Properties predicted by machine learning (not first-principles results):

[ML-r2SCAN] Ta6Cu8Be15 in Fm-3m: mean sound speed = 4.09 km/s
[ML-r2SCAN] Bi2MnInSe4 in Pmmm, orthorhombic: mean sound speed = 1.63 km/s
[ML-r2SCAN] Al5Rh7 in I4mm, tetragonal: mean sound speed = 3.69 km/s
[ML-r²SCAN+rVV10] CsAcCdTe3 in Cmcm, orthorhombic: mean sound speed = 1.52 km/s
[ML-r²SCAN+rVV10] NaInI4 in P2_1/c, monoclinic: mean sound speed = 1.25 km/s
[ML-r2SCAN] Y3FeZr8 in R-3m, rhombohedral: mean sound speed = 2.62 km/s
[ML-r2SCAN] Ba3Mg9Ag2 in Immm, orthorhombic: mean sound speed = 2.08 km/s
[ML-r²SCAN+rVV10] Tl2ZnBr4 in I4/mmm: mean sound speed = 1.38 km/s
[ML-r²SCAN+rVV10] C8H18I3OV in P-1, triclinic: mean sound speed = 1.66 km/s
[ML-r²SCAN+rVV10] Y6Au2TeSe3 in C2/m, monoclinic: mean sound speed = 2.54 km/s
[ML-r2SCAN] RbLaYPt6 in P-3m1, trigonal: mean sound speed = 1.89 km/s
[ML-r²SCAN+U] TaNbZrO6 in P-31c, trigonal: mean sound speed = 4.05 km/s